Estimated by a model fitted to DFT

estimated HSE run on wurtzite AlN in P63mc, B on Al's site next to Ba on Al's site finished: binding energy (positive if they attract) (between neutral defects) = 1.21 eV
ML-r²SCAN run on AlAs in F-43m, interstitial Ar diffusion, zinc-blende, charge state 0 finished: migration barrier = 1.13 eV
surrogate HSE run on monoclinic Ga2O3, Zr–Mn complex (ZrGa–MnGa) finished: binding energy (positive if they attract) (Mn_Ga(0) + Zr_Ga(+1) → Mn_Ga–Zr_Ga(+1)) = 0.13 eV
estimated HSE run on 2H-WSe2 in P63/mmc, C on Se's site next to S on Se's site finished: binding energy (positive if they attract) (C_Se(-1) + S_Se(0) → C_Se–S_Se(-1)) = 0.03 eV
estimated HSE run on wurtzite GaN in P6_3mc, N–C complex (N_i–C_N) finished: binding energy (positive if they attract) (between neutral defects) = 2.59 eV
ML-estimated HSE run on β-Si3N4 in P63/m, C on N's site next to Nb on Si's site (remark: shallow levels aren't counted) finished: transition level below conduction band (+2/+1) = 5.34 eV
ML-HSE run on ZnGaInO4 in P2/m, Zr–Be complex (ZrZn–BeIn), an ordered alloy finished: binding energy (positive if they attract) (Fermi level at the valence band's top) = -0.06 eV
estimated HSE run on ordered Hf0.5Zr0.5O2 in Pc, N–Al complex (N_i–Al_Zr), an ordered alloy finished: binding energy (positive if they attract) (Al_Zr(-1) + N_i(+3) → Al_Zr–N_i(+2)) = 2.18 eV
ML-HSE run on 4H-SiC, vacancy–Se complex (VSi–SeC) (remark: shallow levels aren't counted) finished: transition level above valence band (-1/-2) = 2.51 eV
ML-estimated HSE run on wurtzite BeO in P63mc, Hf on Be's site next to S on O's site finished: binding energy (positive if they attract) (Hf_Be(+1) + S_O(0) → Hf_Be–S_O(+1)) = 0.71 eV
ML-HSE run on zincite (ZnO), H–C complex (H_i–C_O) finished: binding energy (positive if they attract) (between neutral defects) = 1.97 eV
surrogate HSE run on ordered In0.5Ga0.5As in P-4m2, interstitial Sn diffusion, ordered zinc-blende, charge state +4 finished: migration barrier = 1.64 eV
estimated r²SCAN run on GaSb in F-43m, migration of the Cd_Ga–V_Ga pair, zinc-blende, charge state +2 finished: migration barrier = 1.66 eV
ML-predicted HSE run on HfO2 in Pca21, Cd on Hf's site next to Mg on Hf's site finished: binding energy (positive if they attract) (Fermi level at the conduction band's bottom) = -0.53 eV
ML-HSE run on diamond-cubic Ge, Te–C complex (TeGe–CGe) (remark: shallow levels aren't counted) finished: transition level below conduction band (+1/0) = 0.25 eV
ML-predicted HSE run on sapphire (Al2O3), Lu–C complex (LuAl–CAl) finished: binding energy (positive if they attract) (C_Al(-3) + Lu_Al(0) + 2 e⁻ → C_Al–Lu_Al(-5)) = 3.45 eV
ML-r²SCAN run on TiO2 in P4_2/mnm, migration of the Ta_Ti–V_Ti pair, rutile, charge state -3 finished: migration barrier = 2.4 eV
estimated HSE run on tetragonal GeO2, F–Mg complex (F_i–Mg_Ge) finished: binding energy (positive if they attract) (Mg_Ge(0) + F_i(+1) → Mg_Ge–F_i(+1)) = 1.5 eV
surrogate HSE run on cubic Y2O3 in Ia-3, Zr–Se complex (ZrY–SeO) finished: binding energy (positive if they attract) (Se_O(0) + Zr_Y(-1) → Se_O–Zr_Y(-1)) = 0.78 eV
ML-predicted HSE run on YOF in R-3m, interstitial W diffusion, rhombohedral, charge state +6 finished: migration barrier = 2.65 eV
ML-predicted HSE run on HfSiO4 in I4_1/amd, B–Al complex (BSi–AlSi) finished: binding energy (positive if they attract) (Al_Si(-1) + B_Si(0) → Al_Si–B_Si(-1)) = 0.32 eV
estimated HSE run on alpha-quartz SiO2, vacancy–Lu complex (VO–LuSi) finished: binding energy (positive if they attract) (Lu_Si(-1) + v_O(+2) → Lu_Si–v_O(+1)) = 4.67 eV
ML-estimated HSE run on sphalerite (ZnS), Br–Al complex (BrS–AlZn) finished: binding energy (positive if they attract) (between neutral defects) = 1.35 eV
surrogate HSE run on zinc-blende GaAs in F-43m, Ti–S complex (TiGa–SAs) finished: binding energy (positive if they attract) (between neutral defects) = 0.3 eV
ML-HSE run on ZnTe in F-43m, As on Te's site next to N on Te's site finished: binding energy (positive if they attract) (As_Te(-1) + N_Te(-1) → As_Te–N_Te(-2)) = -0.17 eV
ML-HSE run on 2H-MoS2 in P6_3/mmc, Li–In complex (Li_i–In_Mo) finished: binding energy (positive if they attract) (In_Mo(-2) + Li_i(+1) → In_Mo–Li_i(-1)) = 0.83 eV
surrogate HSE run on C in Fd-3m, Li–Co complex (Li_i–Co_i) (remark: shallow levels aren't counted) finished: transition level above valence band (0/-1) = 5.25 eV
ML-estimated HSE run on cassiterite (SnO2), Co–S complex (Co_i–S_O) finished: binding energy (positive if they attract) (S_O(+2) + Co_i(+3) → S_O–Co_i(+5)) = -0.98 eV
ML-estimated HSE run on zircon-type ZrSiO4, Cd–Al complex (CdZr–AlZr) finished: binding energy (positive if they attract) (Fermi level at mid-gap) = -0.41 eV
ML-HSE run on Si2N2O in Cmc21, Cl on N's site next to N on O's site finished: binding energy (positive if they attract) (Cl_N(0) + N_O(-1) → Cl_N–N_O(-1)) = 0.3 eV
estimated HSE run on zinc-blende InP in F-43m, Fe–F complex (Fe_i–F_P) (remark: shallow levels aren't counted) finished: transition level above valence band (+2/+1) = 0.74 eV
ML-estimated r²SCAN run on ZrO2 in P2_1/c, interstitial Si diffusion, monoclinic, charge state 0 finished: migration barrier = 2.26 eV